ML estimates for real and hypothetical materials (not simulated directly).

Crystal; Symmetry; System; Theory; E_form [eV]
monoclinic Y3B2RhO10; Cc, No. 9; neutral O vacancy, O-rich; ML-r²SCAN+U; 1.1